Machine-learning estimates, not calculations

lithium(110)–sodium fluoride (001) (rock salt structure) interface by estimated r²SCAN+rVV10 (remark: this method failed a lab check: a work of adhesion's change between two substrates) -> separation work 0.5 J/m²